# Neural-network predictions for materials that may not exist

Crystal  Symmetry  Theory  Total (electronic + ionic) dielectric constant
LiNaO  P4/nmm  ML-r2SCAN  10
tetragonal BeC11N10  P-4, #81  ML-r2SCANh  3.6